Q: What does ML-DFT (r2SCAN) give for K2ZrGaBiF10 (space group P-1) (at 300 K)?
A: The isotopically pure lattice thermal conductivity is 0.64 W/(m K).